A fitted model's guesses for possibly hypothetical materials (not calculations).

crystal & space group & system & theory & remark & result \\
\hline
amorphous Ti0.7Sc0.3O1.85 on Ge & - & - & ML-r²SCAN with hybrid band edges & a learned potential made the glass; this method failed a lab check & electron barrier height 1.37 eV \\
HfFeSi3 & Cmmm & Si migration by the vacancy mechanism, path: the easiest & ML-r²SCAN on a learned potential's paths & - & migration barrier Em 0.58 eV \\